Estimates for ideal, clean interfaces

With ML-r²SCAN+rVV10, we obtain for P63/mcm Zr5Al3C(0001) on Pm-3m TiRu(111) a work of separation of 4.4 J/m².
Calculations on Pm-3m Pd3Sn(110) on Pm-3m ZrRu(110) with ML-r²SCAN+rVV10 yield a work of separation of 3.7 J/m².
Calculations on Li(110) on TiO2(101) (anatase structure) with ML-r²SCAN+rVV10 (remark: this method failed a lab check: a work of adhesion's change between two substrates) yield a work of separation of 2.1 J/m².
Calculations on a Pd<sub>5</sub>B<sub>2</sub>(100) [C2/c]/TiSi(110) [Pnma] stack with ML-r²SCAN+rVV10 yield a work of separation of 3 J/m².